Approximate values from a learned model for possibly hypothetical materials (not calculations)

With ML-HSE06, we obtain for C₂H₈CaI₈O₆ (space group C2/c) an estimated least direct gap of 2.12 eV.
With ML-HSE06, we obtain for KScIn3GeI6Br3 (space group P21) an estimated least direct gap of 2.47 eV.
Calculations on Ba₅Ca₄Ho₈O₂₁ (space group I4/m) with ML-r2SCAN+U (remark: 4f levels left out) yield an estimated least direct gap of 3.92 eV.
Calculations on PbS₄Sr₃ (space group I4/mmm) with ML-r2SCAN+rVV10 yield an estimated least direct gap of 1.97 eV.
With ML-HSE06, we obtain for La4Os6S19 (space group I23) an estimated least direct gap of 0.75 eV.
With ML-r²SCAN, we obtain for CaMgSn2O6 (space group R3) an estimated least direct gap of 3.40 eV.
With ML-HSE06, we obtain for AlMgMoN₄V (space group Pmma) an estimated least direct gap of 1.61 eV.
With ML-r²SCAN, we obtain for Ni₃PtRb₂S₆ (space group R3̄m) an estimated least direct gap of 1.22 eV.
Calculations on Ce₅Mg₂O₁₆Th₂ (space group R3m) with ML-r2SCAN+U yield an estimated least direct gap of 2.37 eV.
With ML-HSE06, we obtain for Mg₄MnS₅ (space group C2/m) an estimated least direct gap of 3.60 eV.
Calculations on Ac₂InO₆Y (space group P2₁/c) with ML-r²SCAN yield an estimated least direct gap of 4.74 eV.
Calculations on Al2TiO5 (space group Cmcm) with ML-r2SCANh yield an estimated least direct gap of 4.65 eV.
With ML-GW (G₀W₀@r2SCAN), we obtain for CsRbSc2S4 (space group C2/c) an estimated least direct gap of 4.17 eV.
With ML-HSE06, we obtain for B₅Ge₃₈N₅ (space group Cm) an estimated least direct gap of 0.65 eV.
Calculations on CaHfO₅Ti (space group C2/c) with ML-HSE06 yield an estimated least direct gap of 5.01 eV.
With ML-HSE06, we obtain for BaLiO₅Pu (space group C2/c) an estimated least direct gap of 3.14 eV.
Calculations on FrScS2 (space group R-3m) with ML-r2SCAN+rVV10 yield an estimated least direct gap of 2.59 eV.
Calculations on F₉GeSn₂ (space group P1) with ML-r²SCAN yield an estimated least direct gap of 4.03 eV.
Calculations on O₆SbSr₂Y (space group Fm3̄m) with ML-HSE06 yield an estimated least direct gap of 5.71 eV.
With ML-r2SCAN+rVV10, we obtain for Al₂As₄Ba₂Mg (space group C2/m) an estimated least direct gap of 0.68 eV.
Calculations on C₆H₆N₂O₄S (space group P2₁) with ML-r2SCAN+rVV10 yield an estimated least direct gap of 3.40 eV.
With ML-HSE06, we obtain for Ca₃Ge₃O₁₂Rh₂ (space group Ia3̄d) an estimated least direct gap of 3.70 eV.
With ML-HSE06, we obtain for BO₅SiY (space group P3₁21) an estimated least direct gap of 7.23 eV.
With ML-r2SCAN+U+rVV10, we obtain for InCs2VCl5 (space group Immm) an estimated least direct gap of 2.70 eV.